Ni3(BO3)(OH)3 (space group P6_3/m, no. 176)
functional: ML-DFT (r2SCAN)
total (electronic + ionic) dielectric constant: 7.2

NaLi3Hf12Te3W9Cl6 (space group I4/mmm, no. 139)
functional: ML-r2SCAN+rVV10
shear modulus G: 41.2 GPa

Rb2BaWO5F8 (space group P1, no. 1)
functional: ML-r2SCAN+rVV10
enthalpy of formation: -2.46 eV per atom

Ta6Mo5Co (space group P6_322, no. 182)
functional: ML-DFT (r2SCAN)
bare plasma frequency ωpl: 3.87 eV

yttrium(10-10)/1L-WSe2 junction
functional: ML-r2SCAN+rVV10
work of adhesion W_adh for rigid separation: 1.91 J/m2

β-AlGaO3/β-Al1.5In0.5O3 on β-Al0.5Ga1.5O3(010)
functional: an ML model of a dielectric-dependent hybrid + SOC
remark: this method failed a lab check
conduction band offset of the second layer with respect to the first layer: -0.37 eV

Ba6La4RhCN2 (space group Cm, no. 8)
functional: ML-PBEsol + SOC
electrical resistivity at 300 K: 105 μΩ-cm

RbLiSc2O4 (space group P6_3/mmc, no. 194), zirconium replacing scandium (ZrSc)
functional: ML-r2SCAN with HSE06 band edges
remark: further charges may be stable
E(+/0) - E_VBM: 4.81 eV

Sr2GeO3 (space group P2_1/c, no. 14)
functional: ML-DFT (r2SCAN)
mh: 1.70 m₀

film of titanium monoboride on AlGaN2(10-10)
functional: ML-DFT (r2SCAN)
specific interface energy γi: 0.74 J/m2

ScInWO6 (space group Cm, no. 8)
functional: ML-hybrid DFT (HSE06)
predicted band-gap energy: 3.98 eV

amorphous La41Al27Si23Ti9 oxide
functional: an ML model of a learned potential
mass density: 4.45 g/cm^3

Cs3Na4Li2Ga3S9 (space group R3, no. 146)
functional: ML-DFT (r2SCAN)
CBM effective mass: 0.35 m₀

Fe3Zr on amorphous HfSiO4
functional: ML-DFT (r2SCAN)
remark: a learned potential made the glass
work of adhesion Wad for rigid separation: 2.22 J/m2

film of rhenium monosilicide on indium arsenide (110)
functional: ML-r2SCAN with HSE06 band edges
remark: this method failed a lab check
ΦBn: -0.53 eV

Sr3Cu2Ge3(130) slab (space group Cmcm, no. 63)
functional: ML-DFT (r2SCAN)
E_surf: 0.70 J/m2

Hg5Cd12GeSe6S12 (space group P1, no. 1)
functional: ML-r2SCAN+rVV10
CBM effective mass: 0.149 m₀

La3Se4 on AlN(000-1)
functional: ML-DFT (r2SCAN)
specific interface energy γi: 1.88 J/m2

BeBi2O4 (space group Aem2, no. 39)
functional: ML-r2SCAN and r2SCAN+rVV10
total (electronic + ionic) dielectric constant: 33.1

S0.52Ge0.3Sb0.18 glass
functional: ML-r2SCAN+rVV10
remark: a learned potential made the glass
formation energy E_f: -0.17 eV per atom

Y2ZrO5 (space group Pnma), (100) surface, from the bulk band edges
functional: ML-DFT (r2SCAN)
ionization potential (IP): 5.95 eV

BeCa8As6 (space group P-1)
functional: ML-hybrid DFT (HSE06)
high-frequency relative permittivity: 7.27

Sr3LuRhO6(10-11) slab (space group R-3c, no. 167), from the bulk band edges
functional: ML-DFT (r2SCAN)
ionization potential (IP): 3.73 eV

nickel(II) sulfide (11-20) [R3m]/copper gallium oxide (01-12) [R-3m] stack
functional: ML-r2SCAN+rVV10 with HSE06 band edges
remark: this method failed a lab check
ΦBn: 1.48 eV

Al5Mo(110) slab (space group Cmmm, no. 65)
functional: ML-r2SCAN+rVV10
work function: 4.29 eV

Na3CuTa2Sb2O12(100) slab (space group P-1, no. 2)
functional: ML-RPBE
N adsorption energy (RPBE): 2.00 eV

largely disordered ZnY/a-HfO2
functional: ML-DFT (r2SCAN)
remark: a learned potential made the glass
work of adhesion Wad for rigid separation: 3.64 J/m2

Zr3Os on amorphous SiO2
functional: ML-DFT (r2SCAN)
remark: a learned potential made the glass; this method failed a lab check
effective workfunction Φ_eff: 3.55 eV

CuAsSiSe4 (space group I-4, no. 82), tin replacing arsenic (SnAs)
functional: ML-r2SCAN+rVV10 with HSE06 band edges
remark: further charges may be stable
E(0/-) - E_VBM: 0.57 eV

Sr9Sc2Hf6O23Cl2 (space group I-4m2, no. 119)
functional: ML-DFT (r2SCAN)
shear modulus G: 68 GPa

YZr2CN2 (space group P4/nmm, no. 129)
functional: ML-DFT (PBEsol)
shear modulus G: 163 GPa

TlAgTe (space group Pnma, no. 62), neutral vacant thallium site (VTl), Tl-rich limit
functional: ML-r2SCAN+rVV10
formation enthalpy: 1.01 eV